# Approximate values from a learned model for materials that may not exist

We ran ML-r2SCAN on B1 Pd1 Rh2 Y1 (No. 123) and found that its bulk modulus K is 186 GPa.
We ran ML-r2SCAN on a-SiO2 with an IrRh overlayer (remark: a learned potential made the glass) and found that its work of separation W_sep without relaxation is 0.56 J/m2.
We ran an ML model of a dielectric-dependent hybrid + SOC on the β-Ga1.25Al0.75O3–β-Ga0.75Al1.25O3 heterointerface (substrate: β-Al1.25In0.25Ga0.5O3(001)) (remark: this method failed a lab check) and found that its conduction band offset of the second layer with respect to the first layer is 0.49 eV.
We ran ML-r2SCAN+rVV10 on the (301) surface plane of Cl5 In1 (No. 2) and found that its surface energy σ is 0.14 J/m2.
We ran ML-r2SCAN on the (110) surface of BaRaLuBiO6 (Pc) and found that its surface energy σ is 1.12 J/m2.
We ran ML-r2SCAN on Ba3 Pd1 Sb2 (No. 62) and found that its elastic shear modulus is 17.7 GPa.
When Ti2NiIr2PdGa2 (P-4m2) is calculated with ML-r2SCAN, the unscreened plasma frequency is 3.35 eV.
When an interstitial hydrogen atom in In4 O12 Sn3 (No. 1) (under the most favorable growth conditions for the defect) is calculated with ML-r2SCAN with HSE06 band edges (remark: further charges may be stable), the E_form (E_F at midgap) is -0.79 eV.
We ran ML-HSE06 on Be on P's site in ZnP2 (P43212) (remark: further charges may be stable) and found that its transition level ε(0/−1) measured from the VBM is 0.79 eV.
When the Cd_Be–Be_Cd double antisite in Be3 Cd8 O11 (No. 9) (charge: 0) is calculated with ML-r2SCAN+U, the formation energy of a close antisite pair is 1.05 eV.
When Al4 Ca1 Ga2 Ir2 O14 (No. 60) is calculated with ML-r2SCAN (remark: without LO-TO splitting), the maximum zone-center phonon frequency (no LO-TO splitting) is 869 cm^-1.
When Bi1 Ir1 Se1 (No. 198) (temperature: 300) is calculated with ML-r2SCAN+rVV10, the average lattice thermal conductivity κ_L at 300 K without isotope scattering (Boltzmann transport equation, r2SCAN) is 13.6 W m⁻¹ K⁻¹.